Crystal	Space group	Case	Functional	Remark	Result
C15 MgCu₂(111)/orthorhombic Ag₂BaSnS₄(001) interface	-	-	ML-r2SCAN+rVV10 with HSE06 band edges	this method failed a lab check	Schottky barrier height for electrons 0.7 eV
amorphous Nb59Ba41 oxide	-	-	ML-r2SCAN meta-GGA	a learned potential made the glass	dielectric constant κ (static) 16
Y₃ScS₄	Cmmm, no. 65	-	ML-r2SCAN+rVV10	-	heat of formation -2.3 eV/atom
CsTa₃O₈	P2₁/c, no. 14	(001) facet	ML-r2SCAN meta-GGA	-	IP 6.4 eV